Learned estimates of DFT results for real and hypothetical materials (not first-principles results):

Within ML-r2SCAN with HSE06 band edges, diamond(100) with a ruthenium overlayer (remark: this method failed a lab check) is found to have a ΦBp of 1.0 eV. AlGaN2(10-10) with a titanium monoboride overlayer was studied in ML-r2SCAN with HSE06 band edges (remark: this method failed a lab check), where its ΦBp equals 2.6 eV. Within ML-r2SCAN with HSE06 band edges, silicon(110) with a Ni5Ga3 overlayer, with As segregated at the interface (remark: this method failed a lab check) is found to have a ΦBp of 0.8 eV. α-Ga2O3(0001) with a pentaniobium trisilicide overlayer was studied in ML-r2SCAN with HSE06 band edges (remark: this method failed a lab check), where its ΦBp equals 4.2 eV. Within ML-r2SCAN with HSE06 band edges, zinc telluride (110) with a nickel diantimonide overlayer (remark: this method failed a lab check) is found to have a ΦBp of 0.7 eV. Within ML-r2SCAN with HSE06 band edges, silicon(110) with an YZn12 overlayer (remark: this method failed a lab check) is found to have a ΦBp of 0.6 eV. Within ML-r2SCAN with HSE06 band edges, Mo3S4 on c-BN(001) (remark: this method failed a lab check) is found to have a ΦBp of 2.4 eV. Within ML-r2SCAN with HSE06 band edges, α-Ga2O3(0001) with a scandium arsenide overlayer (remark: this method failed a lab check) is found to have a ΦBp of 4.3 eV. Within ML-r2SCAN with HSE06 band edges, gallium nitride (000-1) with an YZn3 overlayer (remark: this method failed a lab check) is found to have a ΦBp of 2.4 eV. Within ML-r2SCAN with HSE06 band edges, In2AsP(001) with an YIn overlayer (remark: this method failed a lab check) is found to have a ΦBp of 1.1 eV. diamond(110) with a Ca5Au3 overlayer was studied in ML-r2SCAN with HSE06 band edges (remark: this method failed a lab check), where its ΦBp equals 1.3 eV. Within ML-r2SCAN with HSE06 band edges, silicon(111) with a TiRu overlayer (remark: this method failed a lab check) is found to have a ΦBp of 0.7 eV.